Approximate values from a learned model (not calculations):

We ran ML-r²SCAN with HSE06 band edges on NbPtSi on 6H-SiC(0001) (remark: this method failed a lab check) and found that its electron barrier is 1.3 eV.
We ran ML-r2SCAN on nickel arsenide/O-terminated diamond(100) and found that its interface energy is -0.8 J/m².
When the (As_Rb + Rb_As) defect complex in rubidium potassium arsenide (RbKAs3) [Fmmm, no. 69] (charge: 0) is calculated with ML-r²SCAN+rVV10, the energy to exchange two nearby atoms is 2.6 eV.
We ran ML-r²SCAN+rVV10 with HSE06 band edges on the tetragonal La2BiO2(101)/orthorhombic RuAl2(111) interface (remark: this method failed a lab check) and found that its electron barrier is 0.9 eV.
When the nickel disilicide (111)/1L WSSe (S side down) junction is calculated with ML-r²SCAN+rVV10 with HSE06 band edges (remark: this method failed a lab check), the electron barrier is 0.5 eV.
When trigonal AgScSe2(10-12) on cubic aluminum(111) is calculated with ML-r²SCAN+rVV10 (remark: this method failed a lab check), the work of separation is 1.1 J/m².
When VRh3/gallium phosphide (110) is calculated with ML-r²SCAN with HSE06 band edges (remark: this method failed a lab check), the electron barrier is 1.2 eV.
We ran ML-r²SCAN+U+rVV10 on SnZnTeO6 [P312, no. 149] and found that its shear modulus is 61 GPa.
We ran ML-HSE06 on Li2PdF6 [P-31m] and found that its estimated band gap is 4.5 eV.
When amorphous Ge27Te12Se61 is calculated with ML-r²SCAN+rVV10 (remark: a learned potential made the glass), the formation energy is -0.1 eV/atom.
We ran ML-HSE06 on lanthanum platinum oxide (La2Pt2O7) [Fd-3m, no. 227] and found that its estimated band gap is 2.5 eV.
We ran ML-r²SCAN+U on the (20-1) surface of SnAc2As2O10H2 [C2/m, no. 12] and found that its surface energy is 0.6 J/m2.
We ran ML-r2SCAN on cadmium manganese tungsten nitride (CdMn2WN4) [I-42m, no. 121] (for T = 300 K) and found that its isotopically pure lattice thermal conductivity is 21 W/(m K).
When tantalum disilicide/Ga2AsP(001) is calculated with ML-r2SCAN, the interface energy is 1.6 J/m².
When amorphous Ag11Se89 is calculated with ML-r²SCAN+rVV10 (remark: a learned potential made the glass), the Young's modulus is 18 GPa.
We ran ML-HSE06 on the Sn vacancy in magnesium tin zirconium nitride (Mg2SnZrN4) [Pmn2_1, no. 31] (remark: further charges may be stable) and found that its transition level above valence band (+1/0) is 2.1 eV.